To the reader: each result here is what a machine-learned model estimates the named functional would give, not a calculation or measurement. Some random noise has been added.

Using ML-predicted r²SCAN, we find that the dopant segregation energy for the Ti2Pd (relaxed from COD 1522585)/SiGe(001) interface with a single Se atom replacing Si (remark: an idealized interface) is -3.2 eV.
Question: For NiAl(110) in contact with ThO2(111) across an interface containing 5.3e14 C atoms per square centimetre (remark: this method failed a lab check: a work of adhesion's change between two substrates), what is the impurity-modified work of separation in ML-predicted r2SCAN+rVV10? Answer: about 0.6 J/m2.
Checked the ML-predicted r²SCAN work of separation for the Cr(110)/NbN(110) boundary decorated with 7.3e14 Si atoms per square centimetre (remark: not checked against measurements) and got 2.8 J/m2.
Next is one Pd atom in an interstitial position held at a single SbV defect in diamond-cubic germanium (remark: all defects neutral), where ML-predicted HSE puts the stepwise interstitial binding energy at 3.0 eV.
Result for the interface between Ag(001) and RuB2(110) containing Cl at 1.12 monolayer coverage (remark: not checked against measurements), ML-predicted r²SCAN level, relaxed work of separation (cost per unit area of detaching the film, with the impurity on the more favourable face): about 1.8 J/m2.
The table lists the ML-predicted HSE binding energy (positive if they attract) (between neutral defects) for a defect pair of a Co interstitial and a Ti interstitial in o-HfO2 (Pca2_1, no. 29) as 0.5 eV.
Our ML-predicted r²SCAN estimate of the segregation energy (best interface site versus semiconductor bulk, negative values favour pile-up) for an interstitial Na atom at the junction of Pt3Sn (relaxed from COD 1523555) and Si(001) (remark: an idealized interface) is -2.28 eV.
For a single vanadium interstitial at the interface between Sr (fcc) and Ge(111) (remark: an idealized interface), the interface segregation energy at the ML-predicted r²SCAN level of theory is -1.6 eV.
The ML-predicted r²SCAN relaxed film-substrate work of separation for the Ba(110)/B-terminated VB2(0001) interface after the addition of C impurities at 9.0e14 cm⁻² (remark: not checked against measurements) is 1.5 J/m2.
The work of separation after relaxation that ML-predicted r2SCAN+rVV10 assigns to Pb(001) on NiSi(011) with an amount of N equivalent to 1.12 ML between them (remark: this method has passed no lab check, and failed one on pairs that react) is 1.23 J/m2.
Density functional theory with ML-predicted HSE puts the pair binding energy for neutral pair from neutral constituents (isolated defects minus complex) for Co incorporated on the Ge sublattice complexed with interstitial F in zinc blende SiGe (an ordered alloy) at about 0.9 eV.
ML-predicted r²SCAN predicts the relaxed work of separation for Ce(001) in contact with TaSi2(10-11) across an interface containing H at an areal density of 4.5 nm^-2 (remark: not checked against measurements) to be 2.6 J/m2.
